| Compound | Method | Remark | Effective work function [eV] |
|---|---|---|---|
| crystalline RuZrC2 on a-HfO2 | ML-r2SCAN meta-GGA | a learned potential made the glass; this method failed a lab check | 4.29 |
| crystalline NiW on a-ZrO2 | ML-r2SCAN meta-GGA | a learned potential made the glass; this method failed a lab check | 4.06 |
| Fe3Ru on a-HfO2 | ML-r2SCAN meta-GGA | a learned potential made the glass; this method failed a lab check | 4.27 |
| Ag3Ir on a-ZrO2 | ML-r2SCAN meta-GGA | a learned potential made the glass; this method failed a lab check | 4.15 |
| crystalline NbRe on amorphous Al2O3 | ML-r2SCAN meta-GGA | a learned potential made the glass; this method failed a lab check | 4.20 |
| crystalline W3TaC4 on amorphous Al2O3 | ML-r2SCAN meta-GGA | a learned potential made the glass; this method failed a lab check | 4.03 |
| Ti3Pb on amorphous ZrO2 | ML-r2SCAN meta-GGA | a learned potential made the glass; this method failed a lab check | 3.79 |
| Cu3Ru on amorphous Al2O3 | ML-r2SCAN meta-GGA | a learned potential made the glass; this method failed a lab check | 4.15 |